These calculated values have been blurred a little, so none is exact.

Turning to sample 7 of silicon contacted by amorphous Ti₀.₅₀Si₀.₅₀ with the Si atom at site 2 of plane 2 (adjacent to 1 Ti and 4 Si) replaced by Ga, the approximate r2SCAN (VASP, unrelaxed) shift of the electron barrier amounts to 0.42 eV.
In the case of the B-doped a-Ti₀.₅₀Si₀.₅₀/Si contact (sample 5, dopant on Si site 2 in plane 5, with 4 Si neighbors), the shift of the electron barrier from approximate HSE06 (VASP, unrelaxed) is 1.09 eV.
For the B-doped a-Ti₀.₅₀Si₀.₅₀/Si contact (sample 14, dopant on Si site 4 in plane 3, with 4 Si neighbors), the shift of the electron barrier at the approximate r2SCAN (VASP, unrelaxed, k points: 4) level of theory is 0.37 eV.
Q: What is the approximate r2SCAN (VASP, relaxed) shift of the electron barrier for an amorphous Ti₀.₅₀Si₀.₅₀ contact on Si (sample 17) with B in place of the Si atom at site 8 in the film (adjacent to 7 Ti and 3 Si)? A: about -0.26 eV.
Applied to the Ga-doped a-Ti₀.₅₀Si₀.₅₀/Si contact (sample 2, dopant on Si site 1 in plane 3, with 4 Si neighbors), approximate r2SCAN (VASP, relaxed, k points: 4) gives the shift of the electron barrier as 0.22 eV.
